# Values estimated by a neural network for possibly hypothetical materials

Within ML-r2SCAN, amorphous Zr52Si27Hf21 oxynitride with 50% N (remark: a learned potential made the glass) is found to have a dielectric constant κ (static) of 21.8.

Au5Ti3Sr (space group Pmma, #51) was studied in ML-r2SCAN, where its predicted E_gap equals 0.00 eV.

The neutral V_O defect in Nb4Ag11O16 (space group P-1, #2) (O-rich limit) was studied in ML-r2SCAN, where its energy of formation equals 1.67 eV.

Within ML-r2SCAN, Ga2AgCa (space group C2/c, #15) is found to have a plasma energy of 4.05 eV.